{"compound": "Y8O18ZnN27", "space_group": "No. 164", "method": "ML-r2SCANh", "enthalpy of formation [eV atom⁻¹]": -1.32}
{"compound": "MnSb4O12", "space_group": "P1", "method": "ML-r2SCAN+U+rVV10", "enthalpy of formation [eV atom⁻¹]": -1.55}